Ba3(NbO3)(PO4) [P-1]; ML-r²SCAN; mean acoustic wave velocity: 2.6 km s⁻¹
ZrHfZnIn [P4mm]; ML-r²SCAN; mean acoustic wave velocity: 2.5 km s⁻¹
Ca2RuSi2 [C2/m]; ML-r²SCAN; mean acoustic wave velocity: 3.8 km s⁻¹
Y6GaO3Se2 [C2/m]; ML-r2SCAN+rVV10; mean acoustic wave velocity: 3.5 km s⁻¹
LaPtAgGa2 [P4/nmm]; ML-r²SCAN; mean acoustic wave velocity: 1.9 km s⁻¹
YRu2AsAl [I4mm]; ML-r²SCAN; mean acoustic wave velocity: 3.3 km s⁻¹
Ta5Pd4P4 [P212121]; ML-r²SCAN; mean acoustic wave velocity: 2.8 km s⁻¹
Ag6SnBi4Te12 [R-3]; ML-r2SCAN+rVV10; mean acoustic wave velocity: 1.6 km s⁻¹
Mn2AlCrSi3B4 [P-3m1]; ML-r²SCAN; mean acoustic wave velocity: 6.0 km s⁻¹
Cr2ZnIn [Fm-3m]; ML-r²SCAN; mean acoustic wave velocity: 2.6 km s⁻¹
ErPt2In [Fm-3m]; ML-r²SCAN; mean acoustic wave velocity: 1.6 km s⁻¹
Pt2IrTe6 [P-31m]; ML-r2SCAN+rVV10; mean acoustic wave velocity: 2.1 km s⁻¹
AuZn4 [I4/mmm]; ML-r²SCAN; mean acoustic wave velocity: 1.6 km s⁻¹
CoMgGeSi [I41/amd]; ML-r²SCAN; mean acoustic wave velocity: 3.7 km s⁻¹
BaNi5Si3 [Cm]; ML-r²SCAN; mean acoustic wave velocity: 3.2 km s⁻¹
ScCu4Co8 [Immm]; ML-r²SCAN; mean acoustic wave velocity: 3.2 km s⁻¹
In5Te3 [I4/mcm]; ML-r2SCAN+rVV10; mean acoustic wave velocity: 1.7 km s⁻¹
TiFeAlSi [F-43m]; ML-r²SCAN; mean acoustic wave velocity: 4.6 km s⁻¹
Sr9Sc6Mn4Ga3 [I41md]; ML-r²SCAN; mean acoustic wave velocity: 2.4 km s⁻¹
MgAuZn [P4/nmm]; ML-r²SCAN; mean acoustic wave velocity: 1.7 km s⁻¹
Rb4MgBr6 [R-3c]; ML-r2SCAN+U+rVV10; mean acoustic wave velocity: 1.8 km s⁻¹
Sc4Sn2As [C2/m]; ML-r²SCAN; mean acoustic wave velocity: 3.1 km s⁻¹
Sc4Pt3Ir [Pmmm]; ML-r²SCAN; mean acoustic wave velocity: 2.3 km s⁻¹
nickel selenite (NiSeO3) [Pnma]; ML-r2SCAN+U; mean acoustic wave velocity: 3.8 km s⁻¹
PtSbSe [R-3m]; ML-r2SCAN+rVV10; mean acoustic wave velocity: 1.7 km s⁻¹
Cs3Zr2I9 [P63/mmc]; ML-r2SCAN+rVV10; mean acoustic wave velocity: 1.3 km s⁻¹
HgTa2S4 [P1]; ML-r2SCAN+rVV10; mean acoustic wave velocity: 2.0 km s⁻¹
CrPt6Zn [P4/mmm]; ML-r²SCAN; mean acoustic wave velocity: 2.5 km s⁻¹
CaAgMgGa2 [Imm2]; ML-r²SCAN; mean acoustic wave velocity: 2.6 km s⁻¹
La3Mg2Bi4 [C2/m]; ML-r2SCAN+rVV10; mean acoustic wave velocity: 2.0 km s⁻¹
Sr2AlZn16 [R3m]; ML-r²SCAN; mean acoustic wave velocity: 3.0 km s⁻¹
MgPdSi [P-62m]; ML-r²SCAN; mean acoustic wave velocity: 3.3 km s⁻¹